Estimates for ideal, clean interfaces

We ran ML-estimated r2SCAN+rVV10 on tetragonal FePt(101)/orthorhombic AlInN2(110) [wurtzite (10-10)] (remark: this method failed a lab check: work of separation) and found that its work per unit area to separate the interface into two free surfaces is 1.7 J/m^2.
When tetragonal TiAl(001)/hexagonal CuS(0001) is calculated with ML-estimated r2SCAN+rVV10, the work per unit area to separate the interface into two free surfaces is 5.17 J/m^2.